Surrogate-model predictions for real and hypothetical materials (not simulated directly)

We ran an ML model of the study of adsorption in HSE06+D4 (starting from r2SCAN's structures) on the (11-1) surface of LiPSeS2 (space group C2/m) and found that its energy of adsorption of sulfur from D4-corrected HSE06 is 0.8 eV.
We ran ML-r2SCAN+rVV10 on amorphous Sn-In-Ga-Al-O (cation ratio Sn:In:Ga:Al = 38:25:26:11) (remark: a learned potential made the glass) and found that its gravimetric density is 6.1 g/cm³.
We ran ML-BEEF-vdW, on RPBE's structures on a (110) slab of orthorhombic Ca3P2Rh2 (space group Pbcm, no. 57) and found that its BEEF-vdW-computed energy of adsorption for CO is -1.8 eV.
When tetragonal Ga2GeW5 (space group I4/mcm, no. 140) is calculated with ML-r2SCAN, the predicted bandgap is 0.0 eV.
We ran ML-r2SCAN+rVV10 on a Nb(110)/Sc2Si2O7(110) stack (remark: this method failed a lab check) and found that its interfacial cleavage energy is 1.5 J m⁻².
When trigonal InLi2RbS6Sc2 (space group P3m1, no. 156) is calculated with ML-r2SCAN+rVV10, the bulk modulus B is 53 GPa.
When the Al(111)–monolayer MoSSe (Se side down) interface is calculated with ML-r2SCAN+rVV10, the unrelaxed separation energy per unit area is 0.4 J m⁻².
We ran ML-r2SCAN+rVV10 with HSE06 band edges on Ir4Si5(001) (P2_1/m) on a ZnPtF6(01-12) (R-3) substrate (remark: this method failed a lab check) and found that its n-type Schottky barrier is 1.1 eV.
We ran ML-HSE06 on triclinic As2GeSe5 (space group P1, no. 1) and found that its ε∞ is 6.5.
When a Zn substitutional on Sc (ZnSc) in orthorhombic GaN2Sc (space group Pmc2_1, no. 26) is calculated with ML-HSE06 (remark: further charges may be stable), the trap level Et − Ev (0/-) is 0.6 eV.
We ran an ML model of a dielectric-dependent hybrid with spin–orbit coupling on the PbTi0.75Hf0.25O3–KTaO3 heterointerface on a (001) KTaO3 substrate (remark: this method failed a lab check) and found that its barrier height for holes going from PbHf0.25Ti0.75O3 to KTaO3 is 1.0 eV.
We ran ML-HSE06 on orthorhombic As2S5Si (space group P2_12_12_1, no. 19) and found that its ε∞ is 5.1.
When the Ge0.28125Si0.71875–In0.25Ga0.75As0.75P0.25 heterointerface on a (001) Si substrate is calculated with ML-HSE06 with spin–orbit coupling (remark: this method failed a lab check), the barrier height for electrons going from Si0.71875Ge0.28125 to In0.25Ga0.75As0.75P0.25 is 0.2 eV.
When hexagonal C4Hf2TaW (space group P6_3/mmc, no. 194) is calculated with ML-r2SCAN, the E_f is -0.7 eV per atom.
When a Co(0001)/Na2O(111) stack is calculated with ML-r2SCAN+rVV10 with HSE06 band edges, the n-type Schottky barrier is 2.5 eV.
We ran ML-r2SCAN with HSE06 band edges on MoP/AlN(0001) (remark: this method failed a lab check) and found that its n-type Schottky barrier is 2.2 eV.